Calculated results with some random noise added

3C-SiC, B on the Si site adjacent to a Si vacancy
functional: approximate HSE06
remark: B_Si–v_Si(0) can rearrange into a lower defect; B_Si–v_Si can rearrange into a lower defect; v_Si can rearrange into a lower defect
complex binding energy (energy cost of separating the pair) for B_Si⁰ + V_Si⁰ → (B_Si–V_Si)⁰: 0.97 eV